Neural-network predictions for real and hypothetical materials (not simulated directly)

amorphous Si-Mg-O (cation ratio Si:Mg = 74:26)
functional: ML-HSE06
remark: a learned potential made the glass
predicted electronic band gap taking tail states into account: 5.6 eV

amorphous germanium-arsenic-antimony-tellurium-selenium (27 at.% Ge, 8 at.% As, 11 at.% Sb, 12 at.% Te and 42 at.% Se)
functional: ML-r2SCAN+D3
remark: a learned potential made the glass
predicted gap without tail states: 1.4 eV

amorphous gallium-silicon-antimony-sulfur (29 at.% Ga, 17 at.% Si, 21 at.% Sb and 33 at.% S)
functional: ML-HSE06
remark: a learned potential made the glass
predicted gap without tail states: 1.9 eV

amorphous germanium-antimony-selenium (19 at.% Ge, 5 at.% Sb and 76 at.% Se)
functional: ML-r2SCAN+D3
remark: a learned potential made the glass
predicted gap without tail states: 1.7 eV

Ta–Si–Al–O–N glass (16.4 at.% Ta, 14.3 at.% Si, 3.4 at.% Al, 48.1 at.% O and 17.8 at.% N)
functional: ML-r2SCAN
remark: a learned potential made the glass
predicted electronic band gap taking tail states into account: 2.6 eV

amorphous La-Si-Ti-O (cation ratio La:Si:Ti = 70:20:10)
functional: ML-r2SCAN
remark: a learned potential made the glass
predicted electronic band gap taking tail states into account: 3.9 eV

amorphous gallium-silicon-antimony-selenium (22 at.% Ga, 10 at.% Si, 33 at.% Sb and 35 at.% Se)
functional: ML-HSE06
remark: a learned potential made the glass
predicted gap without tail states: 1.7 eV

amorphous Ge94Y6 oxide
functional: ML-r2SCAN
remark: a learned potential made the glass
predicted electronic band gap taking tail states into account: 3.7 eV

amorphous Ti44Si38Sc18 oxynitride with 40% N
functional: ML-r2SCAN
remark: a learned potential made the glass
predicted electronic band gap taking tail states into account: 2.1 eV

amorphous (Si₀.₈Ti₀.₂)O₂
functional: ML-HSE06
remark: a learned potential made the glass
predicted electronic band gap taking tail states into account: 5.1 eV

amorphous Y46Sc36Sb18 oxide
functional: ML-HSE06
remark: a learned potential made the glass
predicted electronic band gap taking tail states into account: 4.6 eV

amorphous Si76Y12Al12 oxide
functional: ML-r2SCAN
remark: a learned potential made the glass
predicted electronic band gap taking tail states into account: 4.8 eV